Zr₅CuIn₃ (P6₃/mcm, #193); ML-r2SCAN meta-GGA; ε_2 at 0.75 eV excluding the intraband (Drude) term: 34.9
In₅Pt (Cmmm, #65); ML-r2SCAN meta-GGA; ε_2 at 0.75 eV excluding the intraband (Drude) term: 74
Tl₃SnPN (Pmmn, #59); ML-r2SCAN+rVV10; ε_2 at 0.75 eV excluding the intraband (Drude) term: 9.1
CaMnCuPdS₄ (P-4m2, #115); ML-r2SCAN meta-GGA; ε_2 at 0.75 eV excluding the intraband (Drude) term: 10.4
Ta₂Mo₅W (I4/mmm, #139); ML-r2SCAN meta-GGA; ε_2 at 0.75 eV excluding the intraband (Drude) term: 33.6
Br₂Ir₃Ga₅ (P-4m2, #115); ML-r2SCAN meta-GGA; ε_2 at 0.75 eV excluding the intraband (Drude) term: 11.0
Al7V4InPd4 (P4mm); ML-r2SCAN meta-GGA; ε_2 at 0.75 eV excluding the intraband (Drude) term: 35.9
LaMnIn₃Os (Cmme, #67); ML-r2SCAN meta-GGA; ε_2 at 0.75 eV excluding the intraband (Drude) term: 35.8
V₂Pd₉Bi (P4/mmm, #123); ML-r2SCAN meta-GGA; ε_2 at 0.75 eV excluding the intraband (Drude) term: 59
Ba2Ir3PdBi4 (P-4m2); ML-r2SCAN meta-GGA; ε_2 at 0.75 eV excluding the intraband (Drude) term: 39.4
ScRuZnGa (Cmce, #64); ML-r2SCAN meta-GGA; ε_2 at 0.75 eV excluding the intraband (Drude) term: 36.3
Mn2Pd3RhAu6 (P-6m2); ML-r2SCAN meta-GGA; ε_2 at 0.75 eV excluding the intraband (Drude) term: 42.0
Gd2Nb15Bi2Cl12 (I4/m); ML-r2SCAN meta-GGA; ε_2 at 0.75 eV excluding the intraband (Drude) term: 15.5
Ba₄Y₃Sc₂ (I4/mcm, #140); ML-r2SCAN meta-GGA; ε_2 at 0.75 eV excluding the intraband (Drude) term: 39.8
Y₂Sc₃Cu₄Si₆ (Immm, #71); ML-r2SCAN meta-GGA; ε_2 at 0.75 eV excluding the intraband (Drude) term: 27.6
Zr₃CoLi₃Si₂ (Pbam, #55); ML-r2SCAN meta-GGA; ε_2 at 0.75 eV excluding the intraband (Drude) term: 33.6
Ca₂CuSi (P4/mmm, #123); ML-r2SCAN meta-GGA; ε_2 at 0.75 eV excluding the intraband (Drude) term: 21.6
NiCoAu₂ (P4/mmm, #123); ML-r2SCAN meta-GGA; ε_2 at 0.75 eV excluding the intraband (Drude) term: 53
LaRhZn2Al4 (P4/mmm); ML-r2SCAN meta-GGA; ε_2 at 0.75 eV excluding the intraband (Drude) term: 43.1
Mg₄Rh₃P (R-3m, #166); ML-r2SCAN meta-GGA; ε_2 at 0.75 eV excluding the intraband (Drude) term: 33.0
Ta₄HfB₆ (Cmmm, #65); ML-r2SCAN meta-GGA; ε_2 at 0.75 eV excluding the intraband (Drude) term: 45.3
Y2PdIn5 (Cmcm); ML-r2SCAN meta-GGA; ε_2 at 0.75 eV excluding the intraband (Drude) term: 58
Hf₂NiIr₅ (R-3m, #166); ML-r2SCAN meta-GGA; ε_2 at 0.75 eV excluding the intraband (Drude) term: 58
Ca₂Au₄InGe₃ (P-4m2, #115); ML-r2SCAN meta-GGA; ε_2 at 0.75 eV excluding the intraband (Drude) term: 34.2
Sc₅Sb₄Se (Immm, #71); ML-r2SCAN+rVV10; ε_2 at 0.75 eV excluding the intraband (Drude) term: 6.5
Sr₂ZrPt₄Si₃ (P-4m2, #115); ML-r2SCAN meta-GGA; ε_2 at 0.75 eV excluding the intraband (Drude) term: 39.1
Ga₂In (P321, #150); ML-r2SCAN meta-GGA; ε_2 at 0.75 eV excluding the intraband (Drude) term: 132
TiTmAl₆ (P4/mmm, #123); ML-r2SCAN meta-GGA; ε_2 at 0.75 eV excluding the intraband (Drude) term: 36.1
Pd2Au4Zn (C2/m); ML-r2SCAN meta-GGA; ε_2 at 0.75 eV excluding the intraband (Drude) term: 30.6
Ca3Zn8Ag10Sn3Au3 (R-3m); ML-r2SCAN meta-GGA; ε_2 at 0.75 eV excluding the intraband (Drude) term: 74
La₄SiSeTe₂ (P2/m, #10); ML-r2SCAN+rVV10; ε_2 at 0.75 eV excluding the intraband (Drude) term: 4.02
La₆Sb₃Te₂Se (C2/m, #12); ML-r2SCAN+rVV10; ε_2 at 0.75 eV excluding the intraband (Drude) term: 1.42